Machine-learning estimates, not calculations

{"compound": "cubic niobium-tin (111) on top of trigonal CaCd2As2 (0001)", "method": "ML-estimated r2SCAN+rVV10", "remark": "this method failed a lab check: work of separation", "interfacial work of separation [J/m^2]": 2.42}
{"compound": "I4/mcm Co2B(211) on Pnma SnSe(100)", "method": "ML-estimated r2SCAN+rVV10", "remark": "this method failed a lab check: work of separation", "interfacial work of separation [J/m^2]": 1.34}
{"compound": "cubic calcium (100) on top of cubic scandium monosulfide (100)", "method": "ML-estimated r2SCAN+rVV10", "interfacial work of separation [J/m^2]": 0.79}
{"compound": "trigonal lanthanum oxide (0001) on top of hexagonal silicon nitride (11-20)", "method": "ML-estimated r2SCAN+rVV10", "interfacial work of separation [J/m^2]": 1.85}
{"compound": "cubic cobalt aluminide (110) on top of cubic zinc gallate (100)", "method": "ML-estimated r2SCAN+rVV10", "remark": "this method failed a lab check: work of separation", "interfacial work of separation [J/m^2]": 2.41}
{"compound": "P6/mmm BaAg5(0001) on P-3m1 TiS2(0001)", "method": "ML-estimated r2SCAN+rVV10", "remark": "this method failed a lab check: work of separation", "interfacial work of separation [J/m^2]": 1.51}
{"compound": "tetragonal Zr5Te4 (110) on top of cubic iron (110)", "method": "ML-estimated r2SCAN+rVV10", "interfacial work of separation [J/m^2]": 2.09}
{"compound": "face-centered cubic palladium (111) on top of trigonal tantalum hemicarbide (10-10)", "method": "ML-estimated r2SCAN+rVV10", "interfacial work of separation [J/m^2]": 5.54}